Estimates, from a fitted model

Columns: ML-estimated fundamental band gap [eV]; ML-estimated point of fusion [K]; ML-estimated volume per atom [Å^3]; ML-estimated enthalpy of formation ΔH_f [eV/atom]
BaIn0.06Pd0.94S2: 1.26 1400 24.7 -1.4
CuPb3(BiO3)4: 1.59 1100 15.42 -1.1
Li2PHS5: 3.33 620 19.78 -0.72
GdCd3.8Fe0.2B3O10: 3.43 1500 11.91 -2.3
Li2MgSnS4: 3.22 1200 22.1 -1.2
KScSe1.96Mo0.04O6: 4.83 1100 15.89 -2.0
Sr3BaCo2W2O12: 2.40 2000 12.77 -2.6
NaZn2InTe4: 1.70 1000 31.5 -0.60
RbGa(WO3)2: 1.36 1700 13.37 -2.1
Zn0.33Mg0.67WO4: 4.08 1500 11.01 -2.5
Na2AlCsS3: 3.97 1100 26.1 -1.5
SrSc2SiS6: 2.40 1500 21.7 -1.8
S2MoO7: 2.97 490 14.85 -1.5
NdSnHgS4: 1.99 1200 24.2 -1.1
CaMo5.4Mn0.6S8: 0.60 1500 18.29 -1.0
BaNaH3: 3.94 990 16.19 -0.51
Cu0.01In2Te2Se0.98S0.02: 1.08 1000 33.5 -0.49
BaCuSb0.25Bi0.75Se3: 1.10 1100 27.2 -1.0
HfGe0.8Si0.2O4: 6.04 1900 10.53 -3.1
PBi(SO4)2 (P2_1/c, #14): 3.94 830 13.68 -1.6
Pnma Sr0.5Ta0.95Sb0.05O3: 3.67 2200 13.14 -3.2
RbTe2Tm: 2.44 1600 36.0 -1.6
CeHf2Te6: 0.27 1600 30.9 -1.1
La0.5Y1.5S3 (Ia-3, #206): 2.48 1900 24.1 -2.4